Machine-learning estimates for known or invented materials (not simulated directly).

When KAgZrS3 (space group P21/m) is calculated with ML-r2SCAN shifted to the HSE06 gap, the direct absorption at 589 nm is 0.3 per μm.
When Ti2N2BrF (space group I-4, #82) is calculated with ML-r2SCAN+rVV10 shifted to the HSE06 gap, the direct absorption at 589 nm is 0.1 per μm.
When LiAl(SeO4)2 (space group C2/m, #12) is calculated with ML-r2SCAN shifted to the HSE06 gap, the direct absorption at 589 nm is 0.0 per μm.
We ran ML-r2SCAN+rVV10 shifted to the HSE06 gap on C10H20Se2Bi (space group P-1, #2) and found that its direct absorption at 589 nm is 0.0 per μm.
When BeSb (space group Pbca, #61) is calculated with ML-r2SCAN shifted to the HSE06 gap, the direct absorption at 589 nm is 16.0 per μm.
When Ba5Zr2N6 (space group C2/m) is calculated with ML-r2SCAN shifted to the HSE06 gap, the direct absorption at 589 nm is 0.0 per μm.
We ran ML-r2SCAN+rVV10 shifted to the HSE06 gap on K2ThBr8 (space group C2/m) and found that its direct absorption at 589 nm is 0.0 per μm.
We ran ML-r2SCAN+rVV10 shifted to the HSE06 gap on Cs2Th2InCl13 (space group P2/c) and found that its direct absorption at 589 nm is 0.0 per μm.
We ran ML-r2SCAN shifted to the HSE06 gap + spin-orbit coupling on K2SrPuO6 (space group P-1, #2) and found that its direct absorption at 589 nm is 0.0 per μm.
We ran ML-r2SCAN+rVV10 shifted to the HSE06 gap on C10H10Cl4B4Zn (space group C2/c) and found that its direct absorption at 589 nm is 0.0 per μm.
When Tl2PbHfS4 (space group C2/c) is calculated with ML-r2SCAN+rVV10 shifted to the HSE06 gap, the direct absorption at 589 nm is 0.1 per μm.
We ran ML-r2SCAN shifted to the HSE06 gap on Sr9Y3Ti3Al3O23 (space group P-1) and found that its direct absorption at 589 nm is 0.9 per μm.
When Ba2MgBiSb (space group Cmc21) is calculated with ML-r2SCAN shifted to the HSE06 gap + spin-orbit coupling, the direct absorption at 589 nm is 19.9 per μm.
We ran ML-r2SCAN shifted to the HSE06 gap on BaScInWO6 (space group F-43m, #216) and found that its direct absorption at 589 nm is 1.3 per μm.
We ran ML-r2SCAN+rVV10 shifted to the HSE06 gap on Pd(BrO3)2 (space group Pbca) and found that its direct absorption at 589 nm is 0.0 per μm.
We ran ML-r2SCAN+rVV10 shifted to the HSE06 gap on C15H15Br2Cu2N3O3 (space group Cm, #8) and found that its direct absorption at 589 nm is 0.1 per μm.